In<sub>2</sub>GeMoO<sub>8</sub> (I-4, No. 82) by ML-HSE06 => index of refraction 2.1
RbLiLuBeCl<sub>7</sub> (P2<sub>1</sub>/m, No. 11) by ML-HSE06 => index of refraction 1.63
Hf<sub>2</sub>TiN<sub>4</sub> (Pnma, No. 62) by ML-HSE06, of the electrons alone, at long wavelengths => index of refraction 2.9
CaAs<sub>2</sub>O<sub>6</sub> (P-4, No. 81) by ML-HSE06 => index of refraction 1.7
Ba2CuTeO6 (R-3, No. 148) by ML-r²SCANh, of the electrons alone, at long wavelengths => index of refraction 2.1
RbYS<sub>2</sub> (R-3m, No. 166) by ML-r²SCAN and r²SCAN+rVV10 => index of refraction 2.1
ordered PScTe<sub>0.5</sub>Se<sub>1.5</sub> (C2, No. 5) by ML-r2SCAN => index of refraction 3.2
Ge(NbS<sub>4</sub>)F (Pnma, No. 62) by ML-r2SCAN => index of refraction 2.5
Y<sub>2</sub>Ta<sub>3</sub>BiTeO<sub>15</sub> (P312, No. 149) by ML-HSE06 => index of refraction 2.1
Ca<sub>7</sub>V<sub>3</sub>Bi<sub>4</sub>Cl<sub>3</sub>O<sub>19</sub> (P2<sub>1</sub>, No. 4) by ML-HSE06 => index of refraction 1.9
Ni<sub>6</sub>Fe<sub>2</sub>O<sub>9</sub> (P-31m, No. 162) by ML-r²SCAN+U and HSE06 => index of refraction 2.3
Bi<sub>3</sub>GaTe<sub>6</sub> (Cmc2<sub>1</sub>, No. 36) by ML-HSE06 => index of refraction 4.6